Machine-learning estimates, not calculations

{"formula": "beta-Ga2O3", "case": "As on Ga's site next to Mn on Ga's site", "xc": "estimated HSE06", "remark": "shallow levels aren't counted", "0/-1 ionization level above the VBM [eV]": 3.33}
{"formula": "zinc-blende InP", "case": "nearest-neighbour pair of a single S atom replacing P and an interstitial N atom", "xc": "surrogate HSE06", "remark": "shallow levels aren't counted", "position of the +2/+1 level above the VBM [eV]": 0.08}